Estimates from a network trained on simulations

Q: What does ML-DFT-r2SCAN give for K3Ti(O2)2F3 in Cmcm?
A: The modulus of rigidity is 17.7 GPa.